According to ML-DFT-r2SCAN, an ErS/c-BN(110) stack has an areal energy density of the interface of 2.85 J/m2.